Calculated results with some random noise added

Within approximate HSE06, substitutional chlorine on the carbon site complexed with substitutional vanadium on the silicon site in 4H-silicon carbide (P6₃mc) is found to have a binding energy (positive if they attract) (Fermi level at the conduction band's bottom) of 0.68 eV.

Substitutional nitrogen on the oxygen site complexed with an oxygen-site vacancy (N_O–V_O) in hafnium oxide (Pca2₁) was studied in approximate HSE06 (remark: a level of N_O–v_O may be missing), where its binding energy (positive if they attract) (between neutral defects) equals 2.4 eV.

Substitutional boron on the silicon site complexed with substitutional titanium on the hafnium site (B_Si–Ti_Hf) in hafnium silicate (I4₁/amd) was studied in approximate HSE06, where its binding energy (positive if they attract) (B_Si(-1) + Ti_Hf(0) → B_Si–Ti_Hf(-1)) equals 0.04 eV.

Within approximate HSE06, substitutional zinc on the aluminum site complexed with an oxygen-site vacancy (Zn_Al–V_O) in corundum (alumina) is found to have a binding energy (positive if they attract) (Zn_Al(-1) + v_O(+2) → Zn_Al–v_O(+1)) of 1.27 eV.